Surrogate-model predictions

crystal, space group, case, method, remark, result
α-Al2O3, -, Ga in place of one Al atom paired with a Fe atom at an interstitial site, estimated HSE06, -, energy released by the reaction Ga_Al(0) + Fe_i(+1) → Ga_Al–Fe_i(+1) 0.1 eV
4H-SiC, -, nearest-neighbour configuration of Sn at a site normally held by Si and the F_C substitutional defect, surrogate HSE06, shallow levels aren't counted, +1/0 ionization level above the VBM 2.7 eV
α-quartz SiO2, -, calcium on the silicon site next to a zinc atom occupying a silicon site, ML-estimated HSE06, shallow levels aren't counted, -2/-3 ionization level above the VBM 4.42 eV
rhombohedral LaAlO3, -, Al on La's site next to interstitial Ni, surrogate HSE06, -, energy gain upon Al_La(-1) + Ni_i(0) → Al_La–Ni_i(-1) 1.32 eV
α-GaN, -, interstitial N next to interstitial O, ML-HSE06, -, Fermi-level-dependent binding energy at the valence band's top 1.35 eV
2H-MoS2, P63/mmc, complex of La substituting for Mo and W substituting for Mo, ML-estimated HSE06, -, binding energy of the pair in charge state -1 -0.02 eV
C, -, "mobile interstitial Mo with charge +1, diamond-cubic", ML-estimated HSE06, -, rate-limiting migration barrier 3.11 eV
HfZrO4, Pc, "S on O's site next to Ti on Zr's site, an ordered alloy", ML-HSE06, -, binding energy for S_O(+4) + Ti_Zr(0) → S_O–Ti_Zr(+4) 1.38 eV